Estimated by a model fitted to DFT

alpha-Al2O3 (R-3c), cobalt in an interstitial position complexed with a substitutional tungsten impurity at the aluminum site; ML-HSE06 hybrid DFT; binding energy (positive if they attract) (W_Al(+3) + Co_i(+3) → W_Al–Co_i(+6)) -2.86 eV
diamond cubic Si (Fd-3m), Zn on Si's site next to interstitial vanadium (V, which isn't a vacancy); ML-estimated HSE06 hybrid DFT; binding energy (positive if they attract) (Zn_Si(-1) + vanadium_i(+1) → Zn_Si–vanadium_i(0)) 1.96 eV
monoclinic HfO2 (P21/c), substitutional niobium impurity at the hafnium site complexed with a substitutional niobium impurity at the hafnium site; estimated HSE06 hybrid DFT; binding energy (positive if they attract) (between neutral defects) 0.13 eV
baddeleyite (ZrO2), substitutional tellurium impurity at the oxygen site complexed with a substitutional strontium impurity at the zirconium site; ML-estimated HSE06 hybrid DFT; binding energy (positive if they attract) (Fermi level at the conduction band's bottom) 0.58 eV
zinc-blende SiC, nickel in an interstitial position complexed with beryllium in an interstitial position; estimated HSE06 hybrid DFT; binding energy (positive if they attract) (Fermi level at the valence band's top) -0.66 eV
wurtzite GaN (P63mc), Y on Ga's site next to interstitial C; ML-HSE06 hybrid DFT; binding energy (positive if they attract) (between neutral defects) 0.39 eV